Machine-learning estimates, not calculations

## film of Co2AlSi2(0001) on SnS(100)
ML-r2SCAN+rVV10 results
remark: this method failed a lab check: work of separation
ideal work of separation (W_sep): 0.59 J m⁻²

## film of NbSe3(10-1) on NaN3(01-12)
ML-r2SCAN+rVV10 results
remark: this method failed a lab check: work of separation
ideal work of separation (W_sep): 0.25 J m⁻²

## film of TbHg(110) on Ge(100)
ML-r2SCAN+rVV10 results
remark: this method failed a lab check: work of separation
ideal work of separation (W_sep): 2.06 J m⁻²

## film of InF3(0001) on K3Sb(0001)
ML-r2SCAN+rVV10 results
ideal work of separation (W_sep): 1.27 J m⁻²

## P63/mmc Mg(0001) on Pnma ZrGe(010)
ML-r2SCAN+rVV10 results
ideal work of separation (W_sep): 1.7 J m⁻²

## film of Cu(100) on SrO2(001)
ML-r2SCAN+rVV10 results
remark: this method failed a lab check: work of separation
ideal work of separation (W_sep): 2.78 J m⁻²

## film of VFeSb(110) on tetragonal BaTiO3(110)
ML-r2SCAN+rVV10 results
ideal work of separation (W_sep): 2.01 J m⁻²

## Pnma IrSi(011) on Fm-3m SrS(100)
ML-r2SCAN+rVV10 results
remark: this method failed a lab check: work of separation
ideal work of separation (W_sep): 0.99 J m⁻²

## film of NiSb2(101) on WC(10-10)
ML-r2SCAN+rVV10 results
ideal work of separation (W_sep): 2.07 J m⁻²

## film of LuS(100) on InAs(100)
ML-r2SCAN+rVV10 results
remark: this method failed a lab check: work of separation
ideal work of separation (W_sep): 1.11 J m⁻²

## Fm-3m TiC(100) on Fm-3m VN(100)
ML-r2SCAN+rVV10 results
ideal work of separation (W_sep): 1.51 J m⁻²

## film of Pd3Te2(010) on Mg3Sb2(0001)
ML-r2SCAN+rVV10 results
remark: this method failed a lab check: work of separation
ideal work of separation (W_sep): 1.45 J m⁻²